Machine-learning estimates, not calculations

When a nearest-neighbor pair of a Be atom at an interstitial site and Zr substituting for Be in wurtzite BeO is calculated with estimated HSE06 (remark: shallow levels aren't counted), the location of ε(0/-1) above the valence band edge is 7.44 eV. When the -1 state of Sb interstitial in Si (diamond-cubic) is calculated with estimated r2SCAN, the migration barrier is 0.86 eV. When the In_Si-Mn_Si complex in β-Si3N4 is calculated with estimated HSE06, the energy released by the reaction In_Si(-1) + Mn_Si(-1) → In_Si–Mn_Si(-2) is -0.47 eV. When the interstitial Ge atom in charge state +2 in bixbyite Y2O3 is calculated with ML-estimated HSE06, the migration energy is 1.48 eV.